Compound  Space group  Case  Functional  VBM depth below vacuum [eV]
cubic Ba2SrMoO6  Fm-3m, no. 225  (111) slab, from the bulk band edges  ML-DFT (r2SCAN)  3.09
triclinic NaFeV2O7  P-1, no. 2  (100) slab, from the bulk band edges  ML-r2SCAN+U  8.00
TiAs2Se7  Fddd  (112) surface, from the bulk band edges  ML-r2SCAN+rVV10  5.64
CaPbAc2O6  P21/c  (011) surface, from the bulk band edges  ML-hybrid DFT (HSE06)  5.09
Mg3SbP  R3c  (11-20) surface, from the bulk band edges  ML-DFT (r2SCAN)  4.32
trigonal CaZn2F6  P-31m, no. 162  (10-10) slab, from the bulk band edges  ML-DFT (r2SCAN)  8.22
monoclinic Li3Ba2NbN4  C2/c, no. 15  (001) slab, from the bulk band edges  ML-DFT (r2SCAN)  2.95
monoclinic YAu2O4  C2/c, no. 15  (20-1) slab, from the bulk band edges  ML-DFT (r2SCAN)  5.86
tetragonal NaMgP  P4/nmm, no. 129  (103) slab, from the bulk band edges  ML-DFT (r2SCAN)  3.67
Ca(H2SO4)2(HSO4)2  P21/c  (112) surface, from the bulk band edges  ML-r2SCAN+rVV10  8.55
monoclinic lithium metavanadate  C2/c, no. 15  (010) slab, from the bulk band edges  ML-hybrid DFT (HSE06)  9.19
orthorhombic Sc2MgZnSe5  Cmc21, no. 36  (110) slab, from the bulk band edges  ML-hybrid DFT (HSE06)  6.06